crystalline Mn3Ca on amorphous HfO2 with 4.5 O/nm² between them
functional: ML-DFT (r2SCAN)
remark: a learned potential made the glass; this method failed a lab check
effective work function: 3.54 eV

SrLaAsSe [R3m]
functional: ML-r²SCAN+rVV10
bulk modulus B_0: 55 GPa